compound & symmetry & theory & plasma frequency [eV] \\
\hline
Ba2Mn5Ge4 & C2/m & ML-r2SCAN & 1.48 \\
Sr$_{2}$LiMg$_{2}$Sb$_{4}$Pd$_{3}$ & P$\bar{4}$m2 & ML-r2SCAN & 3.57 \\
BaAuAl$_{4}$ & Pmma & ML-r2SCAN & 3.62 \\
NdPtGa & Pnma & ML-r2SCAN & 3.52 \\
BaBi$_{2}$Sb$_{7}$Pb$_{7}$ & P4/nmm & ML-r²SCAN+rVV10 & 3.35 \\
Sc$_{3}$CuZn$_{2}$ & P4/mmm & ML-r2SCAN & 4.38 \\
IrPd3 & Pnma & ML-r2SCAN & 4.36 \\
Pd$_{4}$Pt$_{5}$Cu & P4/mmm & ML-r2SCAN & 6.26 \\
CdCu$_{6}$P$_{4}$Pd & P4mm & ML-r2SCAN & 4.05 \\
ZrMn$_{3}$P$_{2}$ & C2/m & ML-r2SCAN & 1.79 \\
KCr3F9 & Amm2 & ML-r²SCAN+U & 1.67 \\
ScSbMn & Amm2 & ML-r2SCAN & 1.36 \\
HoSc$_{4}$Mg$_{5}$ & P4/mmm & ML-r2SCAN & 3.22 \\
TbHg2 & P6/mmm & ML-r2SCAN & 5.44 \\
AlV$_{10}$Cr$_{8}$In & Cc & ML-r2SCAN & 2.06 \\
SrPdP$_{2}$ & Cmcm & ML-r2SCAN & 4.35 \\
Mg$_{3}$ZnPd$_{2}$ & P4/mmm & ML-r2SCAN & 7.07 \\
CaLa3Ag3Pd9 & P63/mmc & ML-r2SCAN & 2.71 \\
Sc$_{6}$As$_{3}$PSe$_{2}$ & C2/m & ML-r2SCAN & 4.03 \\
Y$_{4}$CuSe$_{2}$S & P2/m & ML-r2SCAN & 2.85 \\
PbCu$_{2}$Te$_{3}$ & Imm2 & ML-r2SCAN & 3.24 \\
Y$_{2}$FeSi$_{8}$Ir & Cmmm & ML-r2SCAN & 3.55 \\
Ti4VIr3 & I4/mmm & ML-r2SCAN & 3.06 \\
YSrPdGa & Pm & ML-r2SCAN & 2.98 \\
Ta7Si3B12Ir & Pm & ML-r2SCAN & 3.66 \\
EuHg & Pm$\bar{3}$m & ML-r2SCAN & 4.21 \\
TiZrPd$_{2}$ & P4/mmm & ML-r2SCAN & 4.92 \\
Y$_{3}$Sc$_{8}$Cu$_{2}$Sn & Pmc2$_{1}$ & ML-r2SCAN & 1.30 \\
Ti$_{2}$VIr$_{3}$ & Pmmm & ML-r2SCAN & 3.93 \\
Ba$_{3}$Rh$_{4}$Cu$_{2}$ & C2/m & ML-r2SCAN & 2.30 \\
NbRu$_{3}$ & I4/mmm & ML-r2SCAN & 6.43 \\
V$_{2}$Cr$_{6}$CN$_{3}$ & Cmmm & ML-r2SCAN & 2.43 \\